Estimates from a network trained on simulations for possibly hypothetical materials

Q: What does ML-PBEsol give for Ti2W2PtO3 (Cccm)?
A: The E$_{form}$ is -1.7 eV/atom.

Q: What does ML-r2SCAN give for K11Li5Ba14N6 (F-43m)?
A: The E$_{form}$ is -0.3 eV/atom.